Surrogate-model predictions for possibly hypothetical materials (not first-principles results):

[ML-DFT-r2SCAN] triclinic GeMoPtWO10 (P-1), Ge_W + W_Ge antisite pair, charge: 0: E_f (close antisite pair) = 0.74 eV
[an ML model of the study of a defect (r2SCAN, against HSE06's band edges)] cubic ordered Mg0.75Hg0.25S (P-43m), interstitial cobalt (remark: further charges may be stable): defect formation energy at mid-gap under the most favorable growth conditions = 1.50 eV
[ML-r2SCAN+rVV10] amorphous Si95Al5 oxynitride with 35% N (remark: a learned potential made the glass): elastic modulus = 131 GPa
[ML-r2SCAN on a learned potential's paths] cubic NiAu3 (Pm-3m), gold interstitial migration, path: the easiest: activation energy for migration = 0.18 eV
[ML-DFT-HSE06] trigonal InSiO3 (P-31m), substitutional nitrogen impurity at the oxygen site (remark: further charges may be stable): ε(0/-) − E_v = 1.96 eV
[ML-r2SCAN+rVV10] tetragonal NiHfBi (P4/nmm): Drude plasma energy ħΩ_p = 4.01 eV
[ML-r2SCAN+rVV10] a-Ga0.72Sn0.28O1.64 (remark: a learned potential made the glass): elastic modulus = 127 GPa
[ML-DFT-r2SCAN] monoclinic MgSc4Nb6Pb4C8 (P2/m), (40-1) surface plane: surface energy per unit area = 1.24 J/m²